Estimates, from a fitted model

For each compound: ML-estimated shear modulus [gigapascals]; ML-estimated Debye temperature Θ_D [K]
GaCdSiAs3: 36.2 289
GdSr3B3O9 (R-3, no. 148): 44.2 432
Zn0.6Al2.4Mn: 68 499
Fe3Ga2Si3O12: 82 622
FeCa2P4: 34.8 378
Tm2Eu: 14.8 141
VAsO4: 43.8 436
Mg2SiH2O5: 44.0 600
SeBr6: 5.5 119
Y2Zr2PtO9: 78 469
Ga2Nd2SrO7: 82 492
CeAs2: 45.5 275
SrC: 16.0 240
ZrMgCaGe3O10: 48.0 483
Zn3Ca12Se13S2: 29.5 287
Si2P2O (Cmc21): 32.7 451
AlP2N: 71 567
Re0.95B2Os0.05: 270 716
Pt2In: 58 228
TiNbCr: 52 369
Mg0.9Zn0.1GeN2: 91 651
Hf0.5Zr0.5N0.935: 163 484
Ba0.92Tb4Sb2.66Sn9.34: 30.9 211
Mg0.93Mn0.07O2H2: 36.0 568
PdCl4: 7.8 166
Bi7Cu9In3Sm2 (P-6, no. 174): 27.8 187
Au11Rh2: 34.1 178
SnTi3Si2 (P63/mmc, no. 194): 79 504
FeRb3F6: 15.2 262
NiZn3K6S6Cl2: 13.0 235
FeNbTi: 65 385
AlGe: 39.6 349